Rough figures, taken from calculations and perturbed at random.

Question: For a C substitutional on Al next to a C substitutional on O in alpha-Al$_{2}$O$_{3}$ (remark: a level of C_Al–C_O may be missing), what is the metastable E$_{CBM}$ - E(1-/2-) in approximate HSE06? Answer: about 1.90 eV.
Approximate HSE06 metastable E$_{CBM}$ - E(1+/0) for a Fe substitutional on Ga next to a S substitutional on O in monoclinic Ga$_{2}$O$_{3}$: about 2.8 eV.
For the metastable E$_{CBM}$ - E(1+/0) of Hf on La's site next to Hf on La's site in hexagonal La2O3 (P-3m1), approximate HSE06 yields 1.05 eV.
Approximate HSE06 | S on C's site next to interstitial N in 4H-SiC (P63mc) | metastable E$_{CBM}$ - E(1+/0) | 0.5 eV
The metastable E$_{CBM}$ - E(1+/0) that approximate HSE06 assigns to a F substitutional on O next to interstitial H in cubic Y$_{2}$O$_{3}$ (Ia-3, #206) is about 4.7 eV.
For reference, the approximate HSE06 metastable E$_{CBM}$ - E(4+/3+) for N on O's site next to a vacancy of Al in rhombohedral LaAlO3 (R-3c) (remark: the host may rearrange around N_O–v_Al(+4)) is about 3.4 eV.
Our approximate HSE06 estimate of the metastable E$_{CBM}$ - E(5+/4+) for N on O's site next to W on In's site in InGaZnO4 (P2/m, an ordered alloy) (remark: N_O–W_In(+5) is lower with its parts further apart; the host may rearrange around N_O–W_In(+5); N_O–W_In(+5) may not be converged) is about 2.41 eV.
Our approximate HSE06 estimate of the metastable E$_{CBM}$ - E(1+/0) for a Ca substitutional on Ga next to a vacant Ga site in beta-Ga$_{2}$O$_{3}$ (remark: Ca_Ga–v_Ga(0) can rearrange into a lower defect; Ca_Ga–v_Ga can rearrange into a lower defect) is about 3.84 eV.
The entry for a N substitutional on As next to a vacant As site in GaAs (remark: N_As–v_As can rearrange into a lower defect) records the approximate HSE06 metastable E$_{CBM}$ - E(0/1-) as 1.0 eV.
Next is interstitial O in monoclinic ZrO2 (P21/c), where approximate HSE06 puts the metastable E$_{CBM}$ - E(2+/1+) at about 4.5 eV.
Applied to a C substitutional on Si next to interstitial H in β-Si$_{3}$N$_{4}$, approximate HSE06 gives the metastable E$_{CBM}$ - E(0/1-) as about 2.60 eV.
For a system consisting of Zr on Y's site next to Zr on Y's site in cubic Y2O3 (Ia-3), the approximate HSE06 metastable E$_{CBM}$ - E(2+/1+) is 1.06 eV.
Note on Ga on Hf's site next to La on Zr's site in HfZrO4 (Pc, an ordered alloy): metastable E$_{CBM}$ - E(1-/2-) with approximate HSE06 is about 4.8 eV.
The approximate HSE06 functional places the metastable E$_{CBM}$ - E(0/1-) for a C substitutional on O next to a N substitutional on O in monoclinic HfO$_{2}$ (remark: a level of C_O–N_O may be missing) at 1.8 eV.
Approximate HSE06 metastable E$_{CBM}$ - E(0/1-) for a vacant O site next to interstitial H in α-quartz SiO$_{2}$ (P3$_{2}$21, #154): 3.15 eV.
